Machine-learning estimates, not calculations

crystal & symmetry & case & functional & remark & result \\
\hline
4H-SiC & P63mc & Nb dopant on a Si site adjacent to a P dopant on a Si site & ML-HSE06 & - & Eb (neutral pair from neutral constituents, isolated defects minus complex) 1.21 eV \\
monoclinic HfO2 & P21/c & P on Hf's site next to S on O's site & ML-predicted HSE06 & shallow levels aren't counted & (1+/3+) defect level above the top of the valence band 1.83 eV \\
alpha-Al2O3 & R-3c & Be on Al's site next to Sb on Al's site & estimated HSE06 & shallow levels aren't counted & (2+/3+) defect level below the bottom of the conduction band 7.97 eV \\
ZrO2 & P21/c & Re migration by the interstitial mechanism, monoclinic, charge +3 & ML-predicted r²SCAN & - & migration barrier 2.96 eV \\